# A fitted model's guesses for known or invented materials (not first-principles results)

Q: What does ML-HSE06, on the structure from r2SCAN+U+rVV10 give for Ni2ScNbO6 (P21)?
A: The electronic permittivity is 4.80.